Surrogate-model predictions

surrogate HSE06 run on monoclinic HfO2, first-neighbour pair formed by a single Al atom replacing Hf and one Sr atom in place of a host Hf atom (remark: shallow levels aren't counted) finished: transition level above valence band (-1/-3) = 1.98 eV